ML estimates for materials that may not exist (not calculations)

amorphous SiO2-Y2O3-La2O3 (molar ratio 93.6:4.3:2.1) by an ML model of a learned potential => mass density (ρ) 2.5 g/cm3